rubidium silver iron fluoride (Rb2AgFeF6) [Fm-3m, cubic]
functional: ML-r2SCAN+U
Debye temperature from the mean lattice vibrational frequency: 363 K

BaNi(CO3)F2 [P63/m, hexagonal], (10-10)-oriented surface
functional: ML-r2SCAN
E − E_VBM of occupied surface states: 0.392 eV

barium magnesium copper phosphide (Ba2Mg2CuP3) [P63/mmc, hexagonal]
functional: ML-r2SCAN
intensity of the strongest IR band: 1414 km/mol

scandium ruthenium tungsten silicide (Sc2Ru5WSi2) [P4/mbm, tetragonal]
functional: ML-r2SCAN
rms band velocity at the Fermi level: 3.11 ×10⁵ m/s